1. BeB31ON31 in R3m: ML-r²SCAN ratio of bulk modulus to shear modulus 1.3
2. AgLaMo2O8 in I-4m2: ML-r²SCAN ratio of bulk modulus to shear modulus 4.0
3. MgScLa₆ in P4/mmm: ML-r²SCAN ratio of bulk modulus to shear modulus 1.5
4. Cs₉C₂N₂Cl₇ in P31m: ML-r²SCAN ratio of bulk modulus to shear modulus 2.5
5. Zr₂B in Fddd: ML-r²SCAN ratio of bulk modulus to shear modulus 1.8
6. ScLaBa₃S₆ in I4̄2d: ML-r²SCAN+rVV10 ratio of bulk modulus to shear modulus 1.8
7. Pd₄HfMg₃ in P4/mnc: ML-r²SCAN ratio of bulk modulus to shear modulus 3.7
8. SrFe5 in Cmmm: ML-r²SCAN ratio of bulk modulus to shear modulus 2.1
9. HgBaO₂ in R3̄m: ML-r²SCAN ratio of bulk modulus to shear modulus 4.8
10. Pd₅LaRbCsAs₂ in C2/m: ML-r²SCAN ratio of bulk modulus to shear modulus 2.8
11. Pt22H32Li2O16 in P-1: ML-r²SCAN+rVV10 ratio of bulk modulus to shear modulus 3.4
12. Sr5Mg3Al4In6 in Imm2: ML-r²SCAN ratio of bulk modulus to shear modulus 1.4
13. Zn₃Co₄Si in R3̄m: ML-r²SCAN ratio of bulk modulus to shear modulus 1.8
14. InPd₅V in P4/mmm: ML-r²SCAN ratio of bulk modulus to shear modulus 2.6
15. W₅Ir₅In₂Dy₈ in R3̄c: ML-r²SCAN ratio of bulk modulus to shear modulus 2.5
16. BaCu2Al in P63/mmc: ML-r²SCAN ratio of bulk modulus to shear modulus 2.4
17. Sc12In6B in Im-3: ML-r²SCAN ratio of bulk modulus to shear modulus 1.6
18. Cu₃AsO₆ in P1̄: ML-r²SCAN ratio of bulk modulus to shear modulus 2.1
19. Cd₃SeS in Pmm2: ML-r²SCAN ratio of bulk modulus to shear modulus 3.3
20. WC-type zirconium monotelluride: ML-r²SCAN ratio of bulk modulus to shear modulus 1.6
21. YGe₂Al₉ in P6/mmm: ML-r²SCAN ratio of bulk modulus to shear modulus 3.5
22. In₄CuEu in Cmcm: ML-r²SCAN ratio of bulk modulus to shear modulus 2.0
23. Ba2Pd4GaAl3 in P-4m2: ML-r²SCAN ratio of bulk modulus to shear modulus 4.4
24. MgNi₃ in R3: ML-r²SCAN ratio of bulk modulus to shear modulus 2.2
25. TaZnLa in Cmcm: ML-r²SCAN ratio of bulk modulus to shear modulus 2.4
26. In₂Ni₃Ba in P6/mmm: ML-r²SCAN ratio of bulk modulus to shear modulus 2.2
27. Na4HfO4 in P-1: ML-r²SCAN ratio of bulk modulus to shear modulus 2.0
28. Zn₂Y in P6₃/mmc: ML-r²SCAN ratio of bulk modulus to shear modulus 1.7
29. PbPtZr in P6₃/mmc: ML-r²SCAN ratio of bulk modulus to shear modulus 4.2
30. RbHgAuS2 in Pcca: ML-r²SCAN+rVV10 ratio of bulk modulus to shear modulus 2.7
31. Ti4RhAl in C2/m: ML-r²SCAN ratio of bulk modulus to shear modulus 2.0
32. NaNiSO₄F in P1̄: ML-r²SCAN+U ratio of bulk modulus to shear modulus 2.0